Estimates for ideal, clean interfaces

formula; functional; ideal work of separation [J/m^2]
Fm-3m HoS(100) on Fm-3m YH2(111); surrogate r2SCAN+rVV10; 0.94